Machine-learning estimates, not calculations

Compound, Method, Remark, Interfacial work of separation [J m⁻²]
cubic ScPt(110)/tetragonal YSi2(001) interface, ML-estimated r²SCAN+rVV10, -, 2.48
Sr(001) on HfC(001) (rock salt structure), ML-estimated r²SCAN+rVV10, "this method has passed no lab check, and failed one on pairs that react", 1.24
cubic TiC(100)/orthorhombic CuSe2(001) interface, ML-estimated r²SCAN+rVV10, -, 1.1
hexagonal Tl(0001)/cubic SrHg(111) interface, ML-estimated r²SCAN+rVV10, -, 1.33